Estimates only: a machine-learned model predicted what each named method would give, and no value below is a calculation or measurement. Some random noise has been added.

The predicted impurity-modified work of separation for an interface holding N at a coverage of 0.78 ML between Zn(0001) and Ti-terminated Ti2AlC(0001) (remark: this method has passed no lab check, and failed one on pairs that react), using estimated r2SCAN+rVV10, is about 1.8 J m-2.
Question: For the Al(001)/MgO(001) boundary decorated with N at a coverage of 1/3 ML (remark: not checked against measurements), what is the work of separation in estimated DFT-r2SCAN? Answer: 0.70 J m-2.
For the Ag(111)/α-cristobalite-type SiO2(111) boundary decorated with 6.7 S atoms per square nanometre (remark: this method failed a lab check: a work of adhesion's change between two substrates), estimated r2SCAN+rVV10 gives the interfacial work of separation (both surfaces relaxed, impurity retained by the one that binds it more strongly) as 0.52 J m-2.
Estimated r2SCAN+rVV10 relaxed work of separation (cost per unit area of detaching the film, with the impurity on the more favourable face) for the RuAl(110)/Mo2C(111) interface after the addition of 12.2 atoms/nm² of O (remark: this method has passed no lab check, and failed one on pairs that react): about 2.2 J m-2.
For the interfacial work of separation (both surfaces relaxed, impurity retained by the one that binds it more strongly) of Nb(110) on PtCoO2(01-12) with S at an areal density of 6.5 nm^-2 between them (remark: not checked against measurements), estimated DFT-r2SCAN yields about 0.4 J m-2.
Property: work of adhesion (energy per area to part the interface into relaxed surfaces, leaving the impurity where the energy is lower); system: the Au(001)/VB(111) stack with 0.50 ML of Cl between the layers (remark: this method has passed no lab check, and failed one on pairs that react); estimated r2SCAN+rVV10 value: 0.8 J m-2.
Within estimated r2SCAN+rVV10, the relaxed separation work for the W(110)/Ta-terminated tungsten carbide-type TaN(10-12) stack with S impurities at 4.7e14 cm⁻² between the layers (remark: this method has passed no lab check, and failed one on pairs that react) comes to 3.3 J m-2.
Next is B-terminated ScB2(11-21) covered first with 9.5 Ti atoms per square nanometre and then with Sb(0001) (remark: not checked against measurements), where estimated DFT-r2SCAN puts the separation energy per unit area (after relaxation, impurity kept on the side that minimizes the energy) at 2.48 J m-2.
